Output of a DFT surrogate for real and hypothetical materials (not simulated directly)

At the ML-r²SCAN level, triclinic Ca2ZrTiPt2O10 (P-1, triclinic) shows a m_e* of 1.8 m0. According to ML-r²SCAN, Na4Fe3F10 (C2/c) has a m_e* of 0.6 m0. According to ML-r²SCAN, RbLuMgB2Se6 (P2/m) has a m_e* of 0.8 m0. According to ML-r²SCAN, orthorhombic CdZnSe2 (Pmn2_1, orthorhombic) has a m_e* of 0.12 m0. At the ML-r2SCAN+rVV10 level, C12H15BrN2OS (P-1) shows a m_e* of 6 m0. At the ML-r²SCAN level, Rb20PtRu11O48 (Pm) shows a m_e* of 25 m0. At the ML-r2SCAN+rVV10 level, monoclinic Ba2(C2O4)2·7H2O (C2/c, monoclinic) shows a m_e* of 10 m0. According to ML-r²SCAN, cubic Sr3ZrGe2O9 (Pm-3m, cubic) has a m_e* of 0.3 m0. According to ML-r²SCAN, orthorhombic Y3TaSe7 (Cmcm, orthorhombic) has a m_e* of 0.8 m0. According to ML-r²SCAN, monoclinic LiTl2InH6 (P2_1, monoclinic) has a m_e* of 0.5 m0. According to ML-r2SCAN+rVV10, trigonal silicon arsenide (P-3m1, trigonal) has a m_e* of 0.3 m0. At the ML-r2SCAN+rVV10 level, tetragonal Cs4KCuO2Se (P4/mmm, tetragonal) shows a m_e* of 0.7 m0. According to ML-r2SCAN+U+rVV10, monoclinic Mn3In2Br8 (C2/m, monoclinic) has a m_e* of 1.7 m0. According to ML-r2SCAN+U, triclinic W4PoO15 (P-1, triclinic) has a m_e* of 0.7 m0. At the ML-r²SCAN level, monoclinic Ba2Zn2SbPO (Cm, monoclinic) shows a m_e* of 0.3 m0. According to ML-r2SCAN+rVV10, monoclinic strontium indium sulfide (P2_1/m, monoclinic) has a m_e* of 0.4 m0. According to ML-r²SCAN, orthorhombic V2Ni4BiSbO12 (Cmc2_1, orthorhombic) has a m_e* of 7 m0. According to ML-r2SCAN+rVV10, orthorhombic SnTeO4 (Pna2_1, orthorhombic) has a m_e* of 0.8 m0. At the ML-r²SCAN level, orthorhombic Y3Ti5Co2F35 (C222_1, orthorhombic) shows a m_e* of 32 m0. According to ML-r²SCAN, Bi3SbO7 (P-1) has a m_e* of 1.0 m0. At the ML-r2SCAN+rVV10 level, C13H19CuO4S (P21) shows a m_e* of 7 m0. According to ML-r2SCAN+rVV10, orthorhombic Ba4Sb2GeSe11 (Cmc2_1, orthorhombic) has a m_e* of 0.6 m0. According to ML-HSE06 with spin-orbit coupling where it matters, over all directions, orthorhombic RaGe2WO8 (Pnma, orthorhombic) has a m_e* of 1.8 m0. According to ML-r²SCAN, triclinic Zr2Zn2Ag2F17 (P1, triclinic) has a m_e* of 9 m0.